Machine-learning estimates, not calculations

estimated r2SCAN+rVV10 run on hexagonal BaAg₅(11-21) on rhombohedral Ti₂O₃(01-12) finished: ideal work of separation = 1.15 J m⁻²
estimated r2SCAN+rVV10 run on monoclinic Ca₃WO₆(010) on monoclinic Ga₂Se₃(010) finished: ideal work of separation = 1.17 J m⁻²
estimated r2SCAN+rVV10 run on Pt(001) bonded to OsO₂(110) (remark: this method has passed no lab check, and failed one on pairs that react) finished: ideal work of separation = 2.08 J m⁻²
estimated r2SCAN+rVV10 run on P63/m Ti3Se4(10-10) on Im-3m Mo(100) finished: ideal work of separation = 2.44 J m⁻²
estimated r2SCAN+rVV10 run on trigonal SrSb₂O₆(11-20) on orthorhombic Ag₂GeO₃(010) finished: ideal work of separation = 1.45 J m⁻²
estimated r2SCAN+rVV10 run on orthorhombic Co₂Si(001) on cubic Sc₂O₃(110) (remark: this method failed a lab check: work of separation) finished: ideal work of separation = 2.05 J m⁻²
estimated r2SCAN+rVV10 run on cubic FeRh(100) on trigonal PdTe₂(0001) finished: ideal work of separation = 2.44 J m⁻²
estimated r2SCAN+rVV10 run on hexagonal ScTe(10-10) on hexagonal Ni₃N(0001) finished: ideal work of separation = 1.72 J m⁻²